Estimated by a model fitted to DFT

WN(10-10)/SnNb₂O₆(100) interface
functional: ML-predicted r2SCAN+rVV10
remark: this method failed a lab check: work of separation
work of separation: 0.34 J/m²

PtTe(0001)/Li₂CeP₂(0001) interface
functional: ML-predicted r2SCAN+rVV10
remark: this method failed a lab check: work of separation
work of separation: 0.69 J/m²

Tl(0001) on Li2O(110) (antifluorite structure)
functional: ML-predicted r2SCAN+rVV10
remark: this method failed a lab check: a work of adhesion's change between two substrates
work of separation: 0.53 J/m²

LiPd(10-11)/Y₂C(0001) interface
functional: ML-predicted r2SCAN+rVV10
work of separation: 2.22 J/m²

Pm-3m Pd3Sn(100) on Pna21 BiInO3(110)
functional: ML-predicted r2SCAN+rVV10
remark: this method failed a lab check: work of separation
work of separation: 1.04 J/m²

Ru₇B₃(10-10)/WC(10-10) interface
functional: ML-predicted r2SCAN+rVV10
work of separation: 4.75 J/m²

Fm-3m ScB12(111) on Cmcm ScGe2(010)
functional: ML-predicted r2SCAN+rVV10
work of separation: 3.66 J/m²

OsAl₂(001)/TaON(11-1) interface
functional: ML-predicted r2SCAN+rVV10
work of separation: 2.24 J/m²

PrHg(110)/Ti₃SiC₂(0001) interface
functional: ML-predicted r2SCAN+rVV10
work of separation: 2.71 J/m²

Pbcn FeAl3Si2(100) on Pnma LaBO3(011)
functional: ML-predicted r2SCAN+rVV10
remark: this method failed a lab check: work of separation
work of separation: 1.06 J/m²

SrAg₅(0001)/VB(010) interface
functional: ML-predicted r2SCAN+rVV10
work of separation: 2.82 J/m²

Ti₃AlC₂(0001)/ZnGa₂S₄(100) interface
functional: ML-predicted r2SCAN+rVV10
remark: this method failed a lab check: work of separation
work of separation: 2.66 J/m²

In(101)/MgBe₂N₂(0001) interface
functional: ML-predicted r2SCAN+rVV10
remark: this method failed a lab check: work of separation
work of separation: 0.45 J/m²

Co₂MnSn(110)/ScNi₂(111) interface
functional: ML-predicted r2SCAN+rVV10
work of separation: 3.8 J/m²

SrPd₂(110)/Cu₃TaSe₄(100) interface
functional: ML-predicted r2SCAN+rVV10
remark: this method failed a lab check: work of separation
work of separation: 1.6 J/m²

LaPb₃(110)/AgSbF₆(110) interface
functional: ML-predicted r2SCAN+rVV10
remark: this method failed a lab check: work of separation
work of separation: 3.07 J/m²